Predictions of a model fitted to DFT for possibly hypothetical materials (not calculations):

Within ML-DFT (r2SCAN), Ti5Ni6Sn6 (space group Cm) is found to have a bulk modulus of 132 GPa.
Within ML-DFT (r2SCAN), monoclinic O$_4$ScW (space group Cc) is found to have a bulk modulus of 195 GPa.
orthorhombic Ba$_3$Cu$_6$Zn$_5$ (space group Immm) was studied in ML-DFT (r2SCAN), where its bulk modulus equals 51.1 GPa.
monoclinic Be$_3$K$_4$O$_5$ (space group C2/c) was studied in ML-DFT (r2SCAN), where its bulk modulus equals 50.6 GPa.
Y2MgN (space group P63/mmc) was studied in ML-DFT (r2SCAN), where its bulk modulus equals 64 GPa.
Within ML-DFT (r2SCAN), orthorhombic AlFe$_2$GePt (space group Pmma) is found to have a bulk modulus of 147 GPa.
monoclinic B$_2$IrPd$_3$ (space group Pm) was studied in ML-DFT (r2SCAN), where its bulk modulus equals 211 GPa.
Within ML-DFT (r2SCAN), cubic Mo$_3$ReW$_4$ (space group Pm$\bar{3}$m) is found to have a bulk modulus of 315 GPa.
Within ML-r²SCAN+U, NiHfZrO5 (space group Ima2) is found to have a bulk modulus of 165 GPa.
LaW6S8 (space group R-3) was studied in ML-DFT (r2SCAN), where its bulk modulus equals 103 GPa.
Within ML-r²SCAN+rVV10, orthorhombic As$_2$Be$_2$Ga$_2$SeTe (space group Pna2$_1$) is found to have a bulk modulus of 70 GPa.
Within ML-DFT (r2SCAN), trigonal ISn (space group P3$_2$21) is found to have a bulk modulus of 9.6 GPa.